| formula | space group | case | method | remark | result |
|---|---|---|---|---|---|
| BaCr2SiO6 | R3 | - | ML-r2SCAN+U | - | electron effective mass in the ab plane 2.1 m_e |
| PbCaF$_{6}$ | R$\bar{3}$ | - | ML-r²SCAN | - | zero-point vibrational energy (ZPVE) 45 meV per atom |
| Y$_{2}$ZrVN$_{4}$ | P2/m | - | ML-r²SCAN | - | imaginary part of the relative permittivity at 633 nm 7 |
| Co2Rb2KF7 | #8 | - | ML-HSE06 | - | predicted smallest valence-to-conduction band separation at the same k-point 5.2 eV |
| La$_{5}$AgS$_{8}$ | I$\bar{4}$ | - | ML-r²SCAN | - | hole polaron stabilization energy 75 meV |
| Hf$_{2}$PSe$_{2}$ | R$\bar{3}$m | - | ML-r2SCAN+rVV10 | - | ε$_{2}$ at 1 eV excluding the intraband (Drude) term 4.8 |
| Ca2ZnAsP | Cmc21 | at 300 K | ML-r²SCAN | - | median group speed of heat-conducting phonon modes 2.7 km/s |
| MgIn$_{2}$NiPtAu$_{7}$ | P4/nmm | - | ML-r²SCAN | - | ε$_{2}$ at 3 eV excluding the intraband (Drude) term 9 |
| glassy 68.4ZnO·27.6In$_{2}$O$_{3}$·3.9Ga$_{2}$O$_{3}$ | - | - | ML-r2SCAN+rVV10 | a learned potential made the glass | average cation coordination 4.8 |
| TlTaF$_{6}$ | P2$_{1}$ | - | ML-r2SCAN with spin–orbit coupling | - | hole-band spin splitting 0.7 meV |
| Co$_{2}$Ni$_{5}$Pt | Immm | - | ML-r²SCAN | - | density of states at the Fermi level with spin-orbit coupling 1.1 per eV per atom |
| NP-LaPdSn | - | - | ML-r²SCAN | - | Poisson's ratio 0.33 |
| BaTb$_{2}$Se$_{2}$S$_{2}$ | P1 | calculated at 300 K | ML-r2SCAN+rVV10 | - | 100 × τ$_{4ph}$⁻¹/τ$_{total}$⁻¹ for heat-carrying modes 5.8 |
| MgTi10Zn5Cr3Ni3 | Pmm2 | - | ML-r²SCAN | - | 400–700 nm absorption cross section per volume of a sphere in water in the small-particle limit 13 μm²/μm³ |
| La15Mg4Ru | P4/mmm | - | ML-r²SCAN | - | L* value 86 |
| Mg2BeS3 | Cmc21 | Bi on S's site | ML-r2SCAN, against HSE06's band edges | - | ionisation energy of the defect's deepest level with respect to the closer band edge 2.0 eV |
| Cs$_{2}$KPaSe$_{4}$ | P2/m | calculated at 300 K | ML-r2SCAN+rVV10 | - | frequency at 90% cumulative lattice thermal conductivity 116 cm-1 |
| Sr$_{2}$CaLaSe$_{4}$ | P2/m | - | ML-r2SCAN+rVV10 | - | square root of the mean-square Fermi velocity 6.3 ×10⁵ m/s |
| hexagonal MoP(10$\bar{1}$1) deposited on tetragonal Mo$_{3}$B$_{2}$(100) | - | - | ML-r2SCAN+rVV10 | - | Φ(MoP) − Φ(Mo$_{3}$B$_{2}$) 0.1 eV |
| Sr$_{2}$PbAl$_{2}$O$_{3}$ | R32 | calculated at 300 K | ML-r²SCAN | - | lattice contribution to the thermal conductivity with 100 nm grains 1.6 W/mK |
| glassy 76MgO·24SnO$_{2}$ | - | - | ML-r2SCAN+rVV10 | a learned potential made the glass | average cation coordination 5.1 |
| K2Be3CdNiSe6 | P-4 | - | ML-r²SCAN | - | maximum energy harvesting figure of merit 0.5 GPa |
| rubidium germanide | R$\bar{3}$m | calculated at 300 K | ML-r²SCAN | - | c-axis lattice thermal conductivity 0.4 W/mK |
| BaScO(BO3) | Pnma | - | ML-DD-r2SCANH | - | DD-r²SCANH direct–fundamental gap difference E$_{g}$,dir − E$_{g}$ 0.02 eV |
| Sr$_{2}$Pt$_{3}$O$_{8}$ | R$\bar{3}$m | - | ML-r²SCAN | - | equivalent Debye temperature for the first phonon frequency moment 696 K |
| V$_{7}$CrI$_{2}$O$_{17}$ | P4/m | - | ML-r²SCAN | - | magnetization 0.18 T |
| MgHg$_{2}$BeSe$_{4}$ | I$\bar{4}$ | - | ML-r2SCAN+rVV10 | - | predicted lowest direct bandgap including spin-orbit interaction 1.0 eV |
| CuCdFeSe$_{3}$ | Cm | - | ML-r²SCAN | - | highest e$_{31}$,f under substrate clamping 0.19 C/m² |
| Ta$_{2}$RuPtSn$_{2}$ | I$\bar{4}$2d | calculated at 300 K | ML-r²SCAN | - | frequency at 90% cumulative lattice thermal conductivity 120 cm-1 |
| Pd$_{8}$CuAl$_{2}$ | C2/m | - | ML-r²SCAN | - | resistivity × MFP, worst axis 16 ×10⁻¹⁶ Ω m² |
| ZnMnIr$_{2}$ | P4/mmm | - | ML-r²SCAN | - | elastic stiffness constant C$_{12}$ 149 GPa |
| HfCo$_{5}$Mg$_{6}$ | Immm | - | ML-r²SCAN | - | crystallographic density D$_{x}$ 5.5 g/cm³ |